Learned estimates of DFT results for known or invented materials (not simulated directly)

ML-r2SCAN+D3 predicts that gallium-germanium-selenium glass (10 at.% Ga, 28 at.% Ge and 62 at.% Se) (remark: a learned potential made the glass) has a predicted bandgap energy with band tails omitted of 1.65 eV.
ML-r²SCAN predicts that AgPdAl(100) (space group Pnma, no. 62) has a vacuum work function of 4.27 eV.
an ML model of a learned potential predicts that germanium-silicon-antimony-tellurium-selenium glass (18 at.% Ge, 12 at.% Si, 15 at.% Sb, 34 at.% Te and 21 at.% Se) has a mass density of 4.81 g/cm3.
ML-r2SCAN with HSE06 band edges predicts that As on Fe's site in CaLaAlFe2S7 (space group Cccm) (remark: further charges may be stable) has an E(+1/0) - E_VBM of 0.93 eV.
ML-r2SCAN+rVV10 gives C13H13Cl2NO (space group P21, no. 4) a hole effective mass of 9.8 m₀.
ML-r2SCAN+rVV10 predicts that Ba25.5Si18.5O43.1N12.9 glass (remark: a learned potential made the glass) has a mass density of 4.69 g/cm3.
ML-r²SCAN gives Mo4Rh (space group I4/mmm, no. 139) a predicted band-gap energy of 0.00 eV.
ML-r²SCAN gives LaSe2 (space group Immm) an average electron effective mass of 0.36 m₀.
ML-r²SCAN gives NpTi5C4 (space group C2/m, no. 12) an E_form of -0.64 eV atom⁻¹.
ML-r2SCAN+rVV10 gives the Rh(111)–Si-terminated CoSi(111) (FeSi type) interface (remark: this method failed a lab check) a W_sep of 4.32 J m-2.
ML-r2SCAN+rVV10 gives ML TiS3 supported on NiSi2(111) a work per unit area to rigidly separate the interface of 0.62 J m-2.
ML-r²SCAN gives YScAu6(010) (space group Pmm2, no. 25) a surface energy γ of 1.07 J m-2.
ML-r²SCAN predicts that glassy molybdenum-silicon (78 at.% Mo and 22 at.% Si) (remark: a learned potential made the glass; the modulus is about 15% above a fully relaxed glass's) has an elastic modulus of 198 GPa.
ML-r2SCAN+rVV10 gives Hf27.3Ba7.2La3.4O52.8N9.3 glass (remark: a learned potential made the glass) a mass density of 8.21 g/cm3.
ML-r²SCAN predicts that Sc6BO6N3 (space group Cmcm, no. 63) has a hole effective mass of 1.45 m₀.
ML-r2SCAN, quasi-harmonic to first order predicts that K4NaNb5O15 (space group Pm, no. 6) has a mean linear thermal expansion coefficient at 300 K from r2SCAN of 11.4 ppm/K.
ML-r2SCAN+D3 gives germanium-silicon-selenium glass (26 at.% Ge, 13 at.% Si and 61 at.% Se) (remark: a learned potential made the glass) a ΔE_form of -0.26 eV atom⁻¹.
ML-r²SCAN predicts that AgRhSnS3 (space group Cmcm) has a bare plasma frequency ωpl of 0.84 eV.
ML-r2SCAN, quasi-harmonic to first order predicts that Sc2Ni12As7 (space group P-6, no. 174) has a mean linear thermal expansion coefficient at 300 K from r2SCAN of 13.9 ppm/K.
ML-r2SCAN+rVV10 predicts that P6/mmm TaB2(10-11) on P-3m1 SrMg2N2(10-11) (remark: this method failed a lab check) has a W_sep of 1.15 J m-2.
ML-r²SCAN predicts that the VIr/Si(110) contact, with Ca segregation has an interfacial energy of 0.08 J m-2.
an ML model of a learned potential gives germanium-silicon-tellurium glass (23 at.% Ge, 30 at.% Si and 47 at.% Te) a mass density of 4.52 g/cm3.
ML-HSE06+SOC gives the Ge/AlP0.75Sb0.25 heterojunction, (001) orientation, at the in-plane lattice constant of In0.375Ga0.625As (remark: this method failed a lab check) a VBM of the first layer relative to the second layer of 0.94 eV.
ML-r2SCAN+rVV10 predicts that RbDyO2 (space group R-3m, no. 166) (at 300 K) has a lattice thermal conductivity κl in the absence of isotopic disorder of 8.7 W m-1 K-1.